Values estimated by a neural network for possibly hypothetical materials (not first-principles results).

Q: What does ML-DFT (r2SCAN) give for Ba2MgCu3Sn4 in P-4m2?
A: The cohesive energy with spin-orbit coupling is 3.35 eV/atom.

Q: What does ML-r2SCAN+rVV10 give for Cs2Mg2Se3 in P-4m2?
A: The cohesive energy with spin-orbit coupling is 3.35 eV/atom.

Q: What does ML-DFT (r2SCAN) give for Ca3S7Au4 in Fmmm?
A: The cohesive energy with spin-orbit coupling is 3.94 eV/atom.

Q: What does ML-DFT (r2SCAN) give for K3CaBiAuF12 in Cm?
A: The cohesive energy with spin-orbit coupling is 3.71 eV/atom.

Q: What does ML-r2SCAN+rVV10 give for Y2Hf4GeTeAs2S2 in Pmmn?
A: The cohesive energy with spin-orbit coupling is 5.81 eV/atom.

Task: estimate the ML-DFT (r2SCAN) result for Hf3Mn2Cu in P4/mmm.
Answer: cohesive energy with spin-orbit coupling 4.81 eV/atom

Q: What does ML-DFT (r2SCAN) give for Ca2RhIr3Ga4 in P-4m2?
A: The cohesive energy with spin-orbit coupling is 4.63 eV/atom.

Q: What does ML-DFT (r2SCAN) give for VMnInIr in Pmmm?
A: The cohesive energy with spin-orbit coupling is 4.40 eV/atom.

Task: estimate the ML-DFT (r2SCAN) result for MgSc2Ga2O7 in P63mc.
Answer: cohesive energy with spin-orbit coupling 5.85 eV/atom

Task: estimate the ML-DFT (r2SCAN) result for AcAlTcO6 in P312.
Answer: cohesive energy with spin-orbit coupling 6.08 eV/atom

Q: What does ML-DFT (r2SCAN) give for TlAg2ScF6 in R-3?
A: The cohesive energy with spin-orbit coupling is 4.19 eV/atom.

Q: What does ML-r2SCAN+rVV10 give for Y4Sc2Ti3Te15 in R32?
A: The cohesive energy with spin-orbit coupling is 4.30 eV/atom.

Task: estimate the ML-DFT (r2SCAN) result for Ra2RhIr3O12 in C2.
Answer: cohesive energy with spin-orbit coupling 4.82 eV/atom

Task: estimate the ML-DFT (r2SCAN) result for ZnPtGaSi in C2/m.
Answer: cohesive energy with spin-orbit coupling 3.86 eV/atom

Task: estimate the ML-DFT (r2SCAN) result for ReCu63 in Fm-3m.
Answer: cohesive energy with spin-orbit coupling 3.95 eV/atom

Task: estimate the ML-r2SCAN+rVV10 result for CaCuMgTe3 in Cmcm.
Answer: cohesive energy with spin-orbit coupling 3.37 eV/atom

Task: estimate the ML-DFT (r2SCAN) result for Cr4BBi in P21/m.
Answer: cohesive energy with spin-orbit coupling 3.56 eV/atom

Task: estimate the ML-r2SCAN+rVV10 result for RbZrSbP2Se10 in Amm2.
Answer: cohesive energy with spin-orbit coupling 3.40 eV/atom

Task: estimate the ML-DFT (r2SCAN) result for Ca2Mg2Ni15 in R-3m.
Answer: cohesive energy with spin-orbit coupling 4.12 eV/atom

Q: What does ML-DFT (r2SCAN) give for Ca2YIr4Ge3 in P-4m2?
A: The cohesive energy with spin-orbit coupling is 5.27 eV/atom.

Task: estimate the ML-DFT (r2SCAN) result for SrZn3In9 in C2/m.
Answer: cohesive energy with spin-orbit coupling 2.16 eV/atom

Q: What does ML-DFT (r2SCAN) give for LaIr6GeAs3 in P-6m2?
A: The cohesive energy with spin-orbit coupling is 5.38 eV/atom.

Task: estimate the ML-r2SCAN+rVV10 result for FeAu2(NH3)2(CN)4 in C2/c.
Answer: cohesive energy with spin-orbit coupling 4.55 eV/atom

Q: What does ML-DFT (r2SCAN) give for Rb4HgF6 in R-3c?
A: The cohesive energy with spin-orbit coupling is 3.32 eV/atom.